Machine-learning estimates, not calculations

compound & case & functional & binding energy (energy released on pairing) for E$_F$ = E$_v$ + E$_g$/2 [eV] \\
\hline
monoclinic hafnium oxide & nitrogen-on-oxygen substitution adjacent to a scandium-on-hafnium substitution & estimated HSE06 & -0.4 \\